| compound | space group | theory | mean electron effective mass [m_e] |
|---|---|---|---|
| monoclinic Cs7AsTe2 | P2/m | ML-r2SCAN+rVV10 | 0.3 |
| trigonal B7H8AlO7 | P3_221 | ML-r2SCAN+rVV10 | 3 |